Learned estimates of DFT results for materials that may not exist.

LaMg₃C₂N₄F₅ (space group Cm) by ML-hybrid DFT (HSE06) → predicted bandgap 5.2 eV
Ba2TmNbO6 (space group Fm-3m) by ML-hybrid DFT (HSE06) (remark: 4f levels left out) → predicted bandgap 4.5 eV